Estimates from a network trained on simulations for real and hypothetical materials

Compound  Symmetry  Functional  Result
Rb2SeI6  #14  ML-r2SCAN+rVV10 shifted to the HSE06 gap  long-wavelength refractive index 2.57
BaSrAg2P2  #164  ML-r2SCAN  density 5.62 g/cm^3